# Predictions of a model fitted to DFT for materials that may not exist

| Crystal | Symmetry | Case | Functional | Remark | Result |
|---|---|---|---|---|---|
| CdSn2O5 | Cmcm, #63 | Sn_{Cd} center, in the growth environment that most promotes this defect | ML-r²SCAN with HSE06 band edges | further charges may be stable | formation energy with Fermi level in mid gap -2.3 eV |
| BeGaAsS | Pna21 | - | ML-DFT (r2SCAN) | - | electronic permittivity 7.5 |
| Ba2HgSe3 | Pnma, #62 | - | ML-r²SCAN and r²SCAN+rVV10 | - | static dielectric constant 15 |
| ScAu on InAs(001) | - | - | ML-DFT (r2SCAN) | - | interface energy -0.1 J/m² |
| Au7Se2 | P21/c | (011) surface | ML-r²SCAN+rVV10 | - | surface energy 0.7 J/m2 |
| 60SiO2·25La2O3·15ZrO2 glass | - | - | ML-DFT (r2SCAN) | a learned potential made the glass | static dielectric constant 14 |
| Er8Ge3CS4 | R-3m, #166 | - | ML-r²SCAN+rVV10 | 4f levels left out | predicted band gap 0.0 eV |
| Al with F in solid solution (900 K) | - | - | ML-DFT (r2SCAN) | - | free energy of segregation to grain boundaries -0.7 eV |
| Zn41As37Te16Se6 glass | - | - | ML-r²SCAN+rVV10 | a learned potential made the glass | density 5.2 g/cm³ |
| Sr2Cd2CuO5 | P-1, #2 | - | ML-r²SCAN+U | - | bulk modulus 107 GPa |
| ScHfW3C5 | Pmm2 | - | ML-DFT-PBEsol | - | shear modulus 212 GPa |
| 92.5SiO2·7.5Y2O3 glass | - | - | an ML model of a learned potential | - | density 2.5 g/cm³ |
| crystalline Nb3Ir on amorphous HfSiO4 | - | - | ML-DFT (r2SCAN) | a learned potential made the glass | unrelaxed work of separation 2.3 J/m² |
| Pr2Ni2In | P4/mbm, #127 | (2 0 1) facet | ML-DFT (r2SCAN) | - | adsorption energy of H2O by r2SCAN -0.7 eV |
| Li10CaMnAl2W2O16 | C2/c, #15 | (1 0 0) facet | ML-r²SCAN+U+rVV10 | - | surface energy 1.1 J/m2 |
| amorphous Sb80La20 oxide | - | - | ML-DFT (r2SCAN) | a learned potential made the glass | formation energy -2.1 eV/atom |